Estimates from a network trained on simulations for materials that may not exist (not calculations)

Task: estimate the ML-r2SCAN result for a (1 1 1)-oriented Mo6PtAl surface [No. 200].
Answer: surface energy 2.97 J/m2

Task: estimate the ML-r2SCAN result for a (0001)-oriented BaAu4As2 surface [No. 166].
Answer: work function Φ 3.17 eV

Q: What does ML-r2SCAN give for ZnGe4 [No. 166]?
A: The resistivity ρ at 300 K is 25.7 μΩ·cm.

Task: estimate the ML-r2SCAN+rVV10 with HSE06 band edges result for SrGeO3(100) covered by PtAl(100), fit 3 (remark: this method failed a lab check).
Answer: barrier height Φ_Bn 0.96 eV